trigonal InRaIO<sub>6</sub> (P312, no. 149) was studied in ML-r2SCAN, where its bulk modulus equals 82 GPa.
triclinic Sr<sub>2</sub>Ca<sub>4</sub>Sb<sub>3</sub>Rh<sub>3</sub>O<sub>18</sub> (P1, no. 1) was studied in ML-r2SCAN+U, where its bulk modulus equals 166 GPa.